# Neural-network predictions for real and hypothetical materials (not calculations)

Calculations on a lithium-for-magnesium substitution (LiMg) in ordered Mg₀.₇₅Zn₀.₂₅O in P4/mmm (optimal growth conditions for forming the defect) with ML-r2SCAN with HSE06 band edges (remark: further charges may be stable) yield a formation energy with Fermi level in mid gap of -0.68 eV. With ML-r2SCAN, we obtain for a Co₂NiAl₃(112) slab in Cmcm a surface energy of 2.21 J/m². With ML-r2SCAN+rVV10, we obtain for the (100) surface of Zn2SnO4 in P4122 an ionization potential of 6.22 eV. Calculations on Lu₂Te₃AsSeS in R3̄m with ML-r2SCAN yield a resistivity at 300 K of 81 μΩ cm. Calculations on a film of BeGa on a-HfSiO₄ with ML-r2SCAN (remark: a learned potential made the glass) yield a unrelaxed work of separation of 1.23 J/m². With ML-HSE06, we obtain for Cs₃AgF₈ in I2₁3 an estimated band gap of 2.86 eV. With ML-r2SCAN, we obtain for Be solute in hcp Co at 850 K a free energy of segregation to grain boundaries of -0.28 eV. Calculations on SrLaGaO₄ in P2₁2₁2₁ with ML-r2SCAN yield an electronic permittivity of 3.89. With ML-r2SCAN, we obtain for ThCo₂B₂ in I4/mmm a bulk modulus of 176 GPa. With ML-r2SCAN+rVV10 with HSE06 band edges, we obtain for cubic La(100) on GaP(110) (remark: this method failed a lab check) an electron barrier of 1.18 eV. With ML-r2SCAN+rVV10, we obtain for RbCuSeS₃ in P2₁/c a shear modulus of 12.3 GPa. Calculations on a film of Sb₃Nb on a-HfO₂ with ML-r2SCAN (remark: a learned potential made the glass; this method failed a lab check) yield an effective work function of 4.59 eV. Calculations on a-Hf₀.₅₂Si₀.₃₈Ta₀.₁O₂.₀₅ with ML-r2SCAN+rVV10 (remark: a learned potential made the glass) yield a density of 6.34 g/cm³. With ML-r2SCAN with HSE06 band edges, we obtain for TaNi2 on α-Ga2O3(0001) (remark: this method failed a lab check) an electron barrier of 0.41 eV. Calculations on Sb₂Te₃(0001)/GaAs(110) with ML-r2SCAN+rVV10 with HSE06 band edges yield a valence offset (film less substrate) of 0.15 eV. With ML-r2SCAN on a learned potential's paths, we obtain for N migration by the interstitial mechanism in Ba19In9N9 in C2/m (path: the easiest) a migration barrier of 0.95 eV. Calculations on Pt(001) on HfGeO₄(112) (scheelite type) with ML-r2SCAN+rVV10 (remark: this method failed a lab check) yield a work of separation of 1.71 J/m². With ML-r2SCAN, we obtain for ZnSc₃Ga₅TiO₁₅ in C2/m (T = 300 K) an isotopically pure lattice thermal conductivity of 6.7 W/(m K). Calculations on Na₂NiLu₂O₅ in C2/c with ML-r2SCAN yield an estimated band gap of 2.54 eV. Calculations on Ta₈V₄Zn₂RuN₃ in R3m with ML-r2SCAN yield a bulk modulus of 237 GPa. Calculations on a Nb₅BaMg₂(110) slab in I4/mcm with ML-r2SCAN yield a surface energy of 0.94 J/m². Calculations on a phosphorus-for-silicon substitution (PSi) in Cu₂CdSiSeS₃ in Cm with ML-r2SCAN with HSE06 band edges (remark: further charges may be stable) yield a transition level above valence band (+1/0) of 1.66 eV. Calculations on La₃Si in Pm3̄m with ML-r2SCAN yield a mean linear thermal expansion at 300 K of 13.1 ppm/K. Calculations on a dilute Sr impurity in Pd in Fm3̄m with ML-r2SCAN yield a heat of solution from its element of -0.58 eV.